# ML estimates for possibly hypothetical materials (not simulated directly)

## Ta5WSb2 (space group P4/mmm)
ML-DFT (r2SCAN) results
formation energy: 0.0 eV per atom

## Ca2Ag3BiTe2Se3 (space group P212121), Ag vacancy
ML-DD-RSH-CAM results
remark: further charges may be stable
transition level above valence band (0/-1): 0.0 eV